Estimates, from a fitted model

Each compound, then its ML-estimated volume per atom [Å³/atom]
BiFe<sub>2</sub>NaO<sub>5</sub>, 12.52
Sn<sub>2</sub>Ga<sub>5</sub>LiO<sub>12</sub>, 11.23
PbBiTl<sub>3</sub>Nb<sub>2</sub>S<sub>10</sub>, 25.2
GaB<sub>2</sub>Ir<sub>2</sub>, 11.13
Ba3CaIrO6 (space group R-3c), 16.03
V3P4RhO19, 12.46
Hg<sub>7</sub>Rb<sub>2</sub>P<sub>4</sub>Br<sub>6</sub>, 29.2
Fe<sub>10</sub>CaO<sub>15</sub>, 10.35
O<sub>8</sub>ReTb<sub>3</sub>, 12.63
Ag<sub>2</sub>V<sub>2</sub>SrPbO<sub>8</sub>, 14.60
DyIrGe, 18.49
TbNa2H4O4Br, 12.95
cubic Hg<sub>3</sub>PBrO<sub>4</sub> (space group P2<sub>1</sub>3, no. 198), 16.70
BeNdCsS<sub>3</sub>, 26.2
Ba3V4Bi2O16, 15.60
Te<sub>0.48</sub>Se<sub>0.52</sub>, 29.2
MoCs<sub>2</sub>Br<sub>6</sub>, 34.0
TlFe6O13 (space group C2/m), 10.98
CaSr<sub>2</sub>C<sub>4</sub>B<sub>2</sub>O<sub>14</sub>, 11.61
Nd<sub>2</sub>Sr<sub>3</sub>N<sub>4</sub>O<sub>12</sub>, 14.11
NaH<sub>8</sub>C<sub>3</sub>S<sub>3</sub>Ta<sub>3</sub>O<sub>3</sub>, 12.82
monoclinic MoNbBa<sub>2</sub>O<sub>6</sub> (space group C2/m, no. 12), 13.57
CdBe<sub>3</sub>Te<sub>4</sub>, 24.6
CoH<sub>5</sub>SNO<sub>5</sub>, 9.10
Gd<sub>12</sub>PCo<sub>5</sub>, 24.7
Rb2PtN2, 23.3
TeP, 26.3
Sc0.29Zr0.71F3.3, 15.17
Ag<sub>2</sub>Pd<sub>2</sub>Lu, 17.37
orthorhombic ZnCsAsO<sub>4</sub> (space group Pna2<sub>1</sub>, no. 33), 17.97
Fe<sub>2</sub>SrSi<sub>2</sub>O<sub>8</sub>, 12.81
orthorhombic CdZrSi<sub>3</sub>H<sub>10</sub>Cl<sub>2</sub>O<sub>2</sub> (space group Pna2<sub>1</sub>, no. 33), 14.34